Q: What does ML-r2SCAN+rVV10 with HSE06 band edges give for Fm-3m Rb2Se(111) on P-3m1 CaCd2As2(0001)?
A: The conduction offset (film less substrate) is 0.20 eV.

Q: What does ML-r2SCAN meta-GGA give for CuOsPtSe4 in Imma?
A: The interband ε2 (0.5 eV) is 20.0.

Task: estimate the ML-r2SCAN meta-GGA result for Sc2MoRu3 in Cmmm.
Answer: lowest plasmon 11.0 eV

Q: What does ML-r2SCAN meta-GGA give for Ba21OSe6S8F12 in P-31m?
A: The predicted least direct gap slope with log volume is 0.36 eV.

Q: What does ML-r2SCAN+rVV10 give for Ba4MnS5 in No. 79?
A: The Poisson ratio is 0.272.

Task: estimate the ML-r2SCAN+U result for BiNiSc2O6 in No. 146.
Answer: distance to the next valence band of its spin 0.858 eV

Q: What does ML-r2SCAN+U shifted to the HSE06 gap give for Hf3V2O7 in No. 36?
A: The refractive index at 589 nm is 2.92.

Task: estimate the ML-r2SCAN meta-GGA result for Sc2(SeO3)3 in P63/m.
Answer: gap slope with pressure 27 meV/GPa

Q: What does ML-r2SCAN meta-GGA give for TiGeRuO6 in No. 20?
A: The size of the spin polarisation at Fermi level is 0.6 %.

Task: estimate the ML-r2SCAN meta-GGA result for Cd8Sb3 in R-3m.
Answer: resistivity times mean free path 23.6 ×10⁻¹⁶ Ω m²

Q: What does ML-r2SCAN meta-GGA give for Lu2Mo3Ge5 in No. 128?
A: The resistivity times mean free path is 41.7 ×10⁻¹⁶ Ω m².

Q: What does ML-r2SCAN meta-GGA give for TiNiPr2 in I4/mmm?
A: The mean interband ε2 from 800 to 2500 nm is 48.5.